Machine-learning estimates for materials that may not exist (not calculations):

Rh₂Cu₄Te₃Se₂ (space group R-3m, No. 166) by ML-HSEsol → estimated band gap E_g 0.00 eV
tephroite (Mn₂SiO₄) by ML-r2SCAN and HSE06 → high-frequency dielectric constant 3.22
Au₂SeO₃ (space group Cmc2₁, No. 36) by ML-r2SCAN+U → estimated band gap E_g 1.07 eV
CaAlGe (space group P6₃/mmc, No. 194) by ML-r2SCAN (remark: without LO-TO splitting) → highest Γ-point phonon frequency 373 cm^-1